According to ML-r2SCAN, VNi20Fe2B6 (Fm-3m) has a shear modulus G of 98 GPa.